Properties predicted by machine learning for known or invented materials (not simulated directly).

| Compound | Space group | System | Method | Result |
|---|---|---|---|---|
| NiSi3 | P6_3/mcm | - | ML-DFT-r2SCAN | Debye temperature 539 K |
| Ga4SrSe7 | Pmn2_1 | - | ML-r²SCAN shifted to the HSE06 gap | birefringence at 589 nm 0.099 |
| Ga2ZnP2S | Cmc2_1 | - | ML-DFT-r2SCAN | elastic constant (C11) 154 GPa |
| Co3Ir2Mg | Cmmm | - | ML-DFT-r2SCAN | magnetisation 1.002 T |
| CaBa4TeO8 | Cmmm | - | ML-r²SCAN+rVV10 | hole density of states mass 5.1 m_e |
| Al2Cu4Sr3 | C2/m | - | ML-DFT-r2SCAN | interband ε2 (1.25 eV) 24.5 |
| Pt8Ni2Mn | C2/m | - | ML-DFT-r2SCAN | spin polarisation of current 24 % |
| In0.9375Al0.0625As0.5P0.5/In0.6875Al0.1875Ga0.125P heterostructure, pseudomorphic on GaAs(001) | - | - | ML-HSE06 + SOC | predicted first layer's gap 0.98 eV |
| Pd3YSr2Sb4 | P-4m2 | - | ML-DFT-r2SCAN | vibrational free energy (100 K) 12.3 meV/atom |
| Ti8Al4CSe3 | P-3m1 | - | ML-DFT-r2SCAN | reflectance (650 nm) 50.2 % |
| Ba2Te3 | I4_1md | - | ML-DFT-r2SCAN | widest phonon gap 10 cm-1 |
| NbHfP | Pnma | - | ML-DFT-r2SCAN | formation energy with spin-orbit coupling -1.12 eV/atom |
| Ta2Nd2O7Cl2 | C2/m | - | ML-DFT-r2SCAN | density 7.18 g/cm³ |
| InCd4AlTiN6 | I-4m2 | - | ML-DFT-r2SCAN | density 6.40 g/cm³ |
| Ni3CoTh2Ge4 | P-4m2 | - | ML-DFT-r2SCAN | elastic constant (C44) 89.3 GPa |
| Cr2SO4 | Fddd | (001) face, from the bulk band edges | ML-r²SCAN+rVV10 | electron affinity 3.36 eV |
| Th3N4(0001) [R-3m] on CuInSe2(103) [I-42d] | - | - | ML-r²SCAN+rVV10 with HSE06 band edges | conduction offset (film less substrate) 1.32 eV |
| Te14H12O10Ca2Se2 | P21/c | - | ML-DFT-HSE06 | predicted least direct gap with spin-orbit coupling 1.38 eV |
| CoAcSrO4 | I4mm | - | ML-r²SCAN+U | hole mass (in the ab plane) 4.2 m_e |
| WAl2 | Fddd | - | ML-DFT-r2SCAN | plasmonic quality −ε1/ε2 at 633 nm 0.01 |
| NiOsP8 | P-3 | - | ML-DFT-r2SCAN | mean sound speed 5.10 km/s |
| Mg(NH3)2Cl2 (magnesium chloride diammoniate) | R-3m | - | ML-r²SCAN+U+rVV10 | gap slope with pressure 124 meV/GPa |
| GaAlB2As4 | I-4 | at 300 K | ML-DFT-r2SCAN | frequency below which heat is carried (90%) 141 cm-1 |
| Sn4I7Br | P3m1 | - | ML-DFT-r2SCAN | r2SCAN gap without the coupling 1.88 eV |